ML-r²SCAN gives the Mg-Co-Al compound MgCo$_4$Al$_2$ [Cmmm, #65] a plasma frequency of 4.69 eV.
ML-r²SCAN predicts that the Ba-Pt-Rh compound BaPtRh$_4$ [F$\bar{4}$3m, #216] has a plasma frequency of 4.66 eV.
ML-r2SCAN, from the Fermi surface gives the Ta-Be compound TaBe$_3$ [R$\bar{3}$m, #166] a mean plasma frequency of 3.55 eV.
ML-r²SCAN predicts that the Y-Sr-Ag compound YSr$_2$Ag$_2$ [I4/mmm, #139] has a plasma frequency of 3.40 eV.
ML-r²SCAN predicts that the Zr-Nb-Co compound ZrNbCo [Fmmm, #69] has a plasma frequency of 2.86 eV.
ML-r²SCAN predicts that the Mo-Rh-Pd compound Mo$_2$RhPd [P4/mmm, #123] has a plasma frequency of 6.70 eV.
ML-r²SCAN predicts that the Sc-Mo-Mn compound ScMoMn [Imma, #74] has a plasma frequency of 2.93 eV.
ML-r²SCAN predicts that V8Si8IrRh7W8 [Pnma] has a plasma frequency of 2.06 eV.